# Learned estimates of DFT results for materials that may not exist (not calculations)

We ran ML-r2SCAN on Al2 Cu1 Ga2 (C2/m) and found that its hyperbolic bandwidth is 0.000 eV. When Co1 Na9 Pt30 Si18 Sr1 (P-3m1) is calculated with ML-r2SCAN, the hyperbolic bandwidth is 0.001 eV.